Estimates for ideal, clean interfaces

[ML-estimated r²SCAN+rVV10] P63/mmc ScTe(10-11) on Cmcm CaAg(001): interfacial work of separation = 1.19 J m-2
[ML-estimated r²SCAN+rVV10] P4_2/ncm AuBr(001) covered by Fm-3m K2PtCl6(100): interfacial work of separation = 0.14 J m-2
[ML-estimated r²SCAN+rVV10] R-3m Bi3Se4(0001) covered by Cmmm BiTi8O7(010): interfacial work of separation = 0.72 J m-2
[ML-estimated r²SCAN+rVV10] Pm-3m ZrRh3(110) covered by Fd-3m LiGa(111): interfacial work of separation = 3.31 J m-2
[ML-estimated r²SCAN+rVV10] P4_2/mmc PtS(101) covered by P-43m Cu3TaSe4(100): interfacial work of separation = 0.57 J m-2
[ML-estimated r²SCAN+rVV10] Pmmn Ag3Sn(001) covered by R-3m Bi(01-12): interfacial work of separation = 0.95 J m-2
[ML-estimated r²SCAN+rVV10] P-421c Pd4S(001) on Cmcm TiSi2(010): interfacial work of separation = 4.53 J m-2
[ML-estimated r²SCAN+rVV10] Pmn2_1 Cu3PSe4(110) covered by I4/mmm ZrH2(112) (remark: this method failed a lab check: work of separation): interfacial work of separation = 1.46 J m-2
[ML-estimated r²SCAN+rVV10] P6_3/mmc LiO(0001) covered by I-42d AgInSe2(103): interfacial work of separation = 0.5 J m-2
[ML-estimated r²SCAN+rVV10] Fd-3m Bi2Ru2O7(111) covered by P4/mmm FeNi(100): interfacial work of separation = 2.8 J m-2
[ML-estimated r²SCAN+rVV10] Pa-3 SrN2O6(110) covered by Pm-3m BaMoO3(110) (remark: this method failed a lab check: work of separation): interfacial work of separation = 0.92 J m-2
[ML-estimated r²SCAN+rVV10] Pa-3 RuTe2(100) covered by P2_13 CoSi(100) (remark: this method failed a lab check: work of separation): interfacial work of separation = 2 J m-2
[ML-estimated r²SCAN+rVV10] P6_3/mmc MgMoN2(0001) covered by I-42d AgAlTe2(101): interfacial work of separation = 1.29 J m-2
[ML-estimated r²SCAN+rVV10] P6/mmm SrPd5(0001) covered by R-3m Y2C(0001): interfacial work of separation = 3.89 J m-2
[ML-estimated r²SCAN+rVV10] Pm-3m YZn(111) covered by P-3m1 Ni2In3(10-10): interfacial work of separation = 3 J m-2
[ML-estimated r²SCAN+rVV10] P6_3/mcm Hf5Ge3(0001) covered by P-3m1 Ta2C(0001): interfacial work of separation = 4.39 J m-2